crystal & space group & theory & m$_{e}$* [m_e] \\
\hline
SnAl$_{4}$MnSr$_{2}$O$_{12}$ & C2/c & ML-r2SCAN+U & 14 \\
KAsP$_{2}$O$_{8}$ & R$\bar{3}$ & ML-r2SCAN meta-GGA & 1.5 \\
Zn$_{2}$HgO$_{3}$ & P2$_{1}$ & ML-r2SCAN+rVV10 & 0.23 \\
Mg$_{3}$O$_{5}$C & I4/mcm & ML-r2SCAN meta-GGA & 0.5 \\
HfLa$_{6}$Cl$_{11}$ & C2/m & ML-r2SCAN+rVV10 & 3 \\
NaLi$_{2}$PS$_{4}$ & C2/m & ML-r2SCAN+rVV10 & 0.7 \\
Ra3YTc3F21 & #146 & ML-r2SCAN meta-GGA & 36 \\
TaIrSrBaO$_{6}$ & F$\bar{4}$3m & ML-r2SCAN meta-GGA & 0.5 \\
Co$_{3}$(C$_{4}$O$_{4}$)$_{2}$(OH)$_{2}$ & C2/m & ML-r2SCAN meta-GGA & 10 \\
Cr$_{7}$Y$_{3}$S$_{6}$O$_{39}$ & P2$_{1}$ & ML-r2SCAN+U & 20 \\
C$_{14}$H$_{14}$CuClN$_{4}$O$_{6}$ & C2/c & ML-r2SCAN+rVV10 & 19 \\
NaMg2Cd2Sb7 & P21/c & ML-r2SCAN+rVV10 & 0.3 \\
ReBaH$_{9}$ & P6$_{3}$/mmc & ML-r2SCAN meta-GGA & 1.2 \\
CoMnHf$_{2}$SbSe$_{6}$ & P1 & ML-r2SCAN+rVV10 & 1.7 \\
VSnO$_{3}$F & C2/m & ML-r2SCAN+rVV10 & 4 \\
Mo$_{3}$Mg$_{9}$Cs$_{4}$Se$_{18}$O$_{4}$ & P2$_{1}$/c & ML-r2SCAN meta-GGA & 9 \\
Ge13H16N2O2 & Cc & ML-r2SCAN+rVV10 & 1.5 \\
AlInBiP3O12 & Pca21 & ML-r2SCAN meta-GGA & 1.8 \\
C$_{10}$H$_{14}$N$_{8}$O$_{4}$Mo$_{2}$ & P2$_{1}$/c & ML-r2SCAN+rVV10 & 8 \\
LiBSe$_{2}$ & I$\bar{4}$2d & ML-r2SCAN+rVV10 & 0.4 \\
Cd2OSe & P-4m2 & ML-r2SCAN meta-GGA & 0.09 \\
ZnRb$_{2}$TeP & P$\bar{1}$ & ML-r2SCAN+rVV10 & 0.7 \\
bøgvadite (Al$_{4}$SrBa$_{2}$Na$_{2}$F$_{20}$) & - & ML-r2SCAN meta-GGA & 0.6 \\
C$_{10}$H$_{11}$InO$_{3}$ & P2$_{1}$/m & ML-r2SCAN+rVV10 & 3 \\
Cs3Cr2Cl9 & P63/mmc & ML-r2SCAN+U+rVV10 & 8 \\
Sc$_{4}$MgCaSe$_{8}$ & R3m & ML-r2SCAN meta-GGA & 0.9 \\
BeHg$_{7}$Sr$_{8}$S$_{16}$ & P$\bar{1}$ & ML-r2SCAN meta-GGA & 0.5 \\
NbO$_{2}$F & P4mm & ML-r2SCAN meta-GGA & 0.6 \\
Ni$_{2}$As$_{2}$W$_{3}$O$_{14}$ & Imm2 & ML-r2SCAN+U & 2.7 \\
Zr$_{3}$Y$_{4}$O$_{12}$ & P$\bar{1}$ & ML-r2SCAN meta-GGA & 2.6 \\
C$_{9}$H$_{6}$IN & P2$_{1}$2$_{1}$2 & ML-r2SCAN meta-GGA & 5 \\
C13H10Br2FNO & P-1 & ML-r2SCAN+rVV10 & 6 \\